Estimated by a model fitted to DFT

When a TiO2 (101) [I4_1/amd]/orthorhombic MgNb2O6 (100) junction is calculated with ML-predicted r2SCAN+rVV10, the work of interfacial separation is 0.98 J/m².
We ran ML-predicted r2SCAN+rVV10 on a tetragonal In (101)/cubic ScAl3 (100) junction and found that its work of interfacial separation is 1.63 J/m².
When a cubic AuZn (100)/hexagonal K3Sb (10-10) junction is calculated with ML-predicted r2SCAN+rVV10 (remark: this method failed a lab check: work of separation), the work of interfacial separation is 0.87 J/m².
We ran ML-predicted r2SCAN+rVV10 on Pm-3m LaPd3(100) on Im-3m Na(100) and found that its work of interfacial separation is 1.75 J/m².
When a cubic LaMg (110)/cubic Y2C3 (110) junction is calculated with ML-predicted r2SCAN+rVV10, the work of interfacial separation is 2.05 J/m².
We ran ML-predicted r2SCAN+rVV10 on a tetragonal K2PdCl4 (111)/tetragonal TlInSe2 (110) junction and found that its work of interfacial separation is 0.28 J/m².
When a tetragonal ZrSiS (001)/cubic Cs2SnCl6 (110) junction is calculated with ML-predicted r2SCAN+rVV10 (remark: this method failed a lab check: work of separation), the work of interfacial separation is 0.25 J/m².
We ran ML-predicted r2SCAN+rVV10 on Pm-3m NbIr3(110) on Pm-3m ZrIr3(100) and found that its work of interfacial separation is 5.95 J/m².